Estimates, from a fitted model

Each compound, then its ML-estimated high-frequency dielectric constant
Dy2CuCO6: 3.92
MnBi0.2Sb1.8Te4: 30.0
ordered BaSrFe6S11: 8.3
Rb2FeS2: 3.86
Ca3YH9: 4.37
K4RbCo2Cl9: 2.55
Ga0.82In0.18P: 9.1
LiCl0.99Br0.01: 2.78